| crystal | space group | functional | predicted bandgap [eV] |
|---|---|---|---|
| BeSnAs₂ | I-42d | ML-HSE06+D3 | 1.26 |
| AgZnGaS3 | I-42d | ML-G0W0 with spin-orbit coupling | 2.60 |
| CrCoCuAl | F-43m | ML-hybrid DFT (HSE06) | 0.00 |
| CPO₂NF₂ | I-4 | ML-GW (G0W0@r²SCAN) | 10.33 |
| HgIn4Se3 | C2/m | ML-hybrid DFT (HSE06) | 0.00 |
| MgMnTl₂Cl₆ | R-3 | ML-hybrid DFT (HSE06) | 4.77 |
| TlBeScS₃ | P-1 | ML-DD-r²SCANH with spin-orbit coupling | 2.76 |
| Cu3GeSeS3 | Cm | ML-HSE06 with spin-orbit coupling | 0.00 |
| KNaTa2As2P2 | P-4m2 | ML-hybrid DFT (HSE06) | 0.04 |
| B2AsP | P-4m2 | ML-hybrid DFT (HSE06) | 1.71 |
| Hg₂(TlF₄)F₃ | C2/m | ML-HSE06+D3 | 2.70 |
| BaSr₃Li₇Ca₃As₇ | R3m | ML-hybrid DFT (HSE06) | 1.50 |
| SiMnCNH₃Cl₅ | P2₁/m | ML-hybrid DFT (HSE06) | 4.71 |
| K₄MgCrMo₂O₁₂ | P-3 | ML-hybrid DFT (HSE06) | 3.90 |
| Hf14H10O4Sn | P-1 | ML-hybrid DFT (HSE06) | 0.00 |
| Ga₂PoSe₄ | I4/m | ML-hybrid DFT (HSE06) | 2.18 |